Learned estimates of DFT results (not simulated directly).

ML-DFT-r2SCAN run on RbGd2CuSe4 (Cmcm), at 300 K finished: four phonon percent of heat carrying phonons scattering = 11.1
ML-r2SCAN+U and HSE06 run on Mn2W3O8 (P6_3mc) finished: largest thickness coupling k2 = 0.49 %
ML-r2SCAN+rVV10 run on TaSe3 (10-1)/Zn2SnO4 (101) [spinel (111)] finished: shortest distance across = 2.22 Å
ML-DFT-r2SCAN run on NiRu2Sn4 (C2/m) finished: states at Fermi level with spin-orbit coupling = 0.463 per eV per atom
ML-DFT-r2SCAN run on Zn8As5P (F-43m) finished: least unscreened plasma energy over polarisations = 2.26 eV
ML-DFT-r2SCAN run on Ac2HfO5 (I4/m) finished: estimated least direct gap with spin-orbit coupling = 4.01 eV
ML-DFT-r2SCAN run on SrAl2Ti2O8 (P-3c1), temperature: 300 K finished: tunnelling percent of conductivity = 7.1
ML-DFT-r2SCAN run on YHf2Ga4 (I4/mmm) finished: wavelength (dip in reflectance) = 603 nm
ML-DFT-r2SCAN run on CrO(MoO4) (P-1) finished: Poisson ratio = 0.231
ML-DFT-r2SCAN run on V12Ga3Te (Pmmm) finished: hydrostatic bulk modulus = 146 GPa
ML-DFT-r2SCAN run on Rh4CuSi (P4/mcc) finished: Poisson ratio = 0.339
ML-r2SCAN shifted to the HSE06 gap run on C4H8N2O (P2_1/c) finished: estimated onset above band gap = 0.103 eV
ML-DFT-r2SCAN run on Sr8GaAl2 (C2/m), (110) slab finished: tensile surface stress averaged over directions = 0.55 N/m
ML-r2SCAN+U run on BaFePbF6 (P2_1/m) finished: distance to the next valence band of its spin = 0.008 eV
ML-DFT-r2SCAN run on Ca8FeIn2 (C2/m) finished: elastic constant (C13) = 16 GPa
ML-DD-r2SCANH with spin-orbit coupling run on RbCo2Ge3Te2P5 (Pnma) finished: excess of the least direct gap over the band gap by DD-r2SCANH = 0.076 eV
ML-r2SCAN+U run on ZnNi2Se4 (Cm) finished: elastic constant (C11) = 108 GPa
ML-DFT-r2SCAN run on YSrCu4 (Pmmm) finished: interband ε2 (1.25 eV) = 22.6
ML-DFT-r2SCAN run on Sc6Co5Al7 (P6_3/mcm) finished: lowest plasma frequency = 1.34 eV
ML-r2SCAN+U run on Cr3OF7 (C2221) finished: estimated least direct gap slope with log volume = -1.15 eV
ML-DFT-HSE06 run on Rb2WO2F4 (Ama2) finished: estimated least direct gap = 5.84 eV
ML-r2SCAN shifted to the HSE06 gap run on KCdP (Pnma) finished: efficiency of an ideal solar cell 0.5 μm thick by direct absorption = 30.0 %
ML-r2SCAN with spin–orbit coupling run on Ca3Al5BN8 (C2/c) finished: r2SCAN gap with the coupling = 3.28 eV
ML-r2SCAN+rVV10 run on K4AlRh3Cl24 (R-3m) finished: absorption of a small sphere in water (400 to 700 nm) = 5.55 μm²/μm³